{"compound": "Be2Zn4Cd3S9", "space_group": "Pnma", "method": "ML-r2SCAN", "real part of the refractive index": 2.30}
{"compound": "SrNaAs", "space_group": "P-62m, #189", "method": "ML-r2SCAN and r2SCAN+rVV10", "real part of the refractive index": 2.70}
{"compound": "PtSm2O4", "space_group": "Cmce, #64", "method": "ML-r2SCAN", "real part of the refractive index": 2.44}
{"compound": "Ti2RaS5", "space_group": "Pnma, #62", "method": "ML-r2SCANh, of the electrons alone, at long wavelengths", "real part of the refractive index": 2.76}